Machine-learning estimates, not calculations

formula  system  functional  binding energy (positive if they attract) (Al_Zn(+1) + F_Se(-1) → Al_Zn–F_Se(0)) [eV]
zinc-blende ZnSe  fluorine–aluminum defect pair (FSe–AlZn)  estimated DFT-HSE06  0.89